{"compound": "silver niobium oxide (Ag5Nb8O24)", "space_group": "#16", "system": "Va_O (q = 0) defect, O-rich", "method": "ML-r²SCAN", "defect formation energy [eV]": 0.83}
{"compound": "I4/m Zr5Te4(110) on P212121 GeF2(101)", "method": "ML-r2SCAN+rVV10 with HSE06 band edges", "remark": "this method failed a lab check", "n-type SBH [eV]": 1.83}
{"compound": "lithium holmium tungsten oxide (LiHoW2O8)", "space_group": "#13", "method": "ML-r²SCAN", "effective mass of holes [m_e]": 3.5}
{"compound": "amorphous Hf50Y31Si12Zr7 oxynitride with 16% N", "method": "ML-r2SCAN+rVV10", "remark": "a learned potential made the glass", "density (d) [g/cm3]": 7.21}
{"compound": "Cr1 La1 Mg1 O6 Ti1", "space_group": "#7", "method": "ML-HSE06, on the structure from r2SCAN+U", "electronic contribution to the relative permittivity at the HSE06 level": 4.85}
{"compound": "Ba5Sb4(201) covered by YbHg(110), fit 3", "method": "ML-r2SCAN+rVV10 with HSE06 band edges", "remark": "this method failed a lab check", "n-type SBH [eV]": 0.15}
{"compound": "Si1 Th2", "space_group": "#5", "system": "(102) facet", "method": "ML-r²SCAN", "surface formation energy [J/m^2]": 1.30}
{"compound": "monolayer MoTe2/Ni(111)", "method": "ML-r2SCAN+rVV10 with HSE06 band edges", "remark": "this method failed a lab check", "n-type SBH [eV]": 0.71}